Surrogate-model predictions

* bcc Mo(110) on perovskite Ti3AlC(100): estimated r2SCAN+rVV10 interface separation energy 4.4 J m-2